Values estimated by a neural network (not first-principles results)

## PTi2O4(1 1 0) slab (space group #88), from the bulk band edges
ML-r2SCAN+U results
ionization potential: 4.49 eV

## bct indium, dilute limit of Hf doping
ML-r²SCAN results
ΔH_sol (elemental solute reference): 0.12 eV

## InNbO4 (010)/Ge4As2Te7 (0001)
ML-r2SCAN+rVV10 with HSE06 band edges results
band offset VBM(InNbO4) − VBM(Ge4As2Te7): -2.99 eV

## crystalline HfTi on amorphous Al2O3
ML-r²SCAN results
remark: a learned potential made the glass; this method failed a lab check
metal gate effective work function: 3.60 eV

## amorphous In25.3Ga12.3Ge2O60.4
ML-r2SCAN+rVV10 results
remark: a learned potential made the glass
formation energy E_f: -1.85 eV atom⁻¹

## InGaAs (In fraction 0.25)/InAlP (In fraction 0.3125) heterojunction, coherently strained to (001)-oriented GaAs
ML-HSE06+SOC results
remark: this method failed a lab check
band offset CBM(In0.3125Al0.6875P) − CBM(In0.25Ga0.75As): 0.24 eV

## Mg (0001) on NdSF (001)
ML-r2SCAN+rVV10 with HSE06 band edges results
remark: this method failed a lab check; 4f levels left out
electron barrier height: -0.32 eV

## amorphous SiAsS (atomic ratio Si:As:S = 11:21:68)
an ML model of a learned potential results
mass density ρ_m: 2.33 g/cm³